Estimates, from a fitted model

Columns: ML-estimated lattice thermal conductivity [W/(m K)]; ML-estimated melting temperature [kelvin]; ML-estimated formation enthalpy [eV per atom]; ML-estimated volume per atom [Å³]
ZrCo0.94Ni0.06Bi 6.7 1700 -0.50 19.6
Dy2P7Pd12 1.70 1400 -0.79 15.3
Ag2HgIrSe6Si 0.56 1100 -0.35 23
As2OTe2 0.98 620 -0.37 25
Bi3GeLuTe7 0.52 970 -0.44 32
NNiSi 26.4 1400 -0.50 10.4
Ba2As1.32Bi0.68Se5 0.468 1200 -1.2 30
Pt0.99Rh0.01As2 19.0 1600 -0.61 17.7
Nb0.85Co0.99Ir0.01Sb 4.42 1700 -0.35 17.7
KLuSb 2.19 1500 -0.73 32
CoS4Y2 3.96 1700 -1.8 22
Ag3P 0.88 950 0.03 17.5
BiCuLu 3.29 1400 -0.50 22
HgSb2Te [Im-3] 0.70 710 -0.09 30
CaMn2P1.3As0.7 4.94 1600 -0.9 19.7
Ag6Er4Rh7 4.15 1500 -0.46 17.4
Ag2SnP2 [I-42d] 1.18 900 -0.06 20
Al2Sn6Sr5 1.32 1200 -0.59 31
As4Eu3Ga2 1.79 1500 -1.1 26
Cu0.78Ag0.22InTe2 2.29 1000 -0.32 30
AuGaK 1.28 850 -0.32 26
Ga1.98Cu0.02S2.99 5.5 1400 -1.0 21
AsSiTi 13.7 1700 -0.70 15.7
Ca0.61Ba0.4Se 5.1 2100 -2.3 30